Compound, Theory, Remark, Gravimetric density [g cm⁻³]
amorphous Ta76Cu16Ti8, ML-r²SCAN, a learned potential made the glass, 14.58
amorphous Si62Zr27Cr11 oxide, ML-r2SCAN+rVV10, a learned potential made the glass, 3.16
amorphous 88TeO2–12MgO (mol%), ML-r2SCAN+rVV10, a learned potential made the glass, 5.41
a-Sb28Ga27Se45, ML-r2SCAN+rVV10, a learned potential made the glass, 5.23
a-B0.47Al0.32Si0.14Ba0.07O0.866N0.446, ML-r2SCAN+rVV10, a learned potential made the glass, 2.80
amorphous Zn48Ga32Sn20 oxide, ML-r2SCAN+rVV10, a learned potential made the glass, 5.75
a-Ge21Te24S55, ML-r2SCAN+rVV10, a learned potential made the glass, 3.49
amorphous Mo87Ca13 oxynitride with 6% N, ML-r2SCAN+rVV10, a learned potential made the glass, 4.65
amorphous Ga53Al47 oxide, ML-r2SCAN+rVV10, a learned potential made the glass, 4.32
a-ZrO1.333N0.444, ML-r2SCAN+rVV10, a learned potential made the glass, 5.57
Fe66Si13Zr21 amorphous alloy, ML-r²SCAN, a learned potential made the glass, 7.00
amorphous Cu81B19 oxide, ML-r2SCAN+rVV10, a learned potential made the glass, 4.97
a-Ga52As9Te39, ML-r2SCAN+rVV10, a learned potential made the glass, 5.40
a-P18Ge4Se70Te8, ML-r2SCAN+rVV10, a learned potential made the glass, 4.11
a-Sn10Ge5Te85, ML-r2SCAN+rVV10, a learned potential made the glass, 5.81
amorphous Al61Ta31Hf8 oxide, ML-r2SCAN+rVV10, a learned potential made the glass, 5.70
amorphous 62.5SiO2–25B2O3–12.5TiO2 (mol%), ML-r2SCAN+rVV10, a learned potential made the glass, 2.18
a-Si0.95Zr0.05O0.898N0.735, ML-r2SCAN+rVV10, a learned potential made the glass, 2.83
a-Sb51Ge6Se43, ML-r2SCAN+rVV10, a learned potential made the glass, 5.46
Co73P22Mo5 amorphous alloy, ML-r²SCAN, a learned potential made the glass, 8.19
amorphous Ti64Zr22Si9Al5 oxide, ML-r2SCAN+rVV10, a learned potential made the glass, 4.11
a-Ge45Ag17Te38, ML-r2SCAN+rVV10, a learned potential made the glass, 6.12
amorphous Ge19Sb20Te34Se27, ML-r2SCAN+rVV10, a learned potential made the glass, 5.26
amorphous 65.3P2O5–34.7HfO2 (mol%), ML-r2SCAN+rVV10, a learned potential made the glass, 3.53